Estimates only: a machine-learned model predicted what each named method would give, and no value below is a calculation or measurement. Some random noise has been added.

For a system consisting of Cu (111)/MgF2 (100) with an amount of B equivalent to 0.60 ML between film and substrate (remark: this method failed a lab check: a work of adhesion's change between two substrates), the estimated r2SCAN+rVV10 separation energy per unit area (after relaxation, impurity kept on the side that minimizes the energy) is 0.37 J m-2.
Question: For tetragonal zirconia-structured HfO2 (101) coated with Re (0001), with P at 11.1 atoms per nm² at the boundary (remark: this method failed a lab check: a work of adhesion's change between two substrates), what is the relaxed interfacial work of separation in estimated r2SCAN+rVV10? Answer: 1.0 J m-2.
For V (110)/LiTaO3 (10-10) with Al at a dose of 9.2e14 cm^-2 between film and substrate (remark: not checked against measurements), we find the estimated r2SCAN relaxed separation work to be 1.12 J m-2.
Estimated relaxed separation work for CuAu (101)/Zr-terminated ZrB2 (0001) with F at an areal density of 9.0 nm^-2 between film and substrate (remark: this method has passed no lab check, and failed one on pairs that react) (estimated r2SCAN+rVV10): 0.73 J m-2.
As for Bi (0001) on OsB2 (110) with an amount of S equivalent to 1.71 ML between them (remark: this method has passed no lab check, and failed one on pairs that react), the relaxed work of separation (impurity left on the energetically preferred surface) with estimated r2SCAN+rVV10 comes out at about 0.22 J m-2.
Note on the Sc (0001)-on-Ta-terminated Ta2B (001) interface carrying 8.5 atoms/nm² of Cl (remark: not checked against measurements): interfacial work of separation (both surfaces relaxed, impurity retained by the one that binds it more strongly) with estimated r2SCAN is about 0.47 J m-2.
For Mg (0001) on MoB2 (10-14) with 1.2e15 atoms/cm² of O trapped beneath the film (remark: not checked against measurements), the estimated r2SCAN relaxed work of separation (impurity left on the energetically preferred surface) is 0.7 J m-2.
The work of separation after relaxation that estimated r2SCAN assigns to Bi (0001) on BaO-terminated BaTiO3 (001) with 1.17 ML of F between them (remark: not checked against measurements) is about 0.8 J m-2.
What does estimated r2SCAN give for the interfacial work of separation of Au (111) on B-terminated NbB2 (0001) with a sheet density of 1.2e15 C atoms per cm² trapped beneath the film (remark: not checked against measurements)? 0.06 J m-2.
Evaluating the relaxed adhesion energy (work per area to split the interface, minimized over which surface keeps the impurity) for a film of Au (111) on Ta-terminated Ta2N (10-11) with Cl impurities at 1.3e15 cm⁻² at the interface (remark: not checked against measurements) with estimated r2SCAN gives 0.1 J m-2.
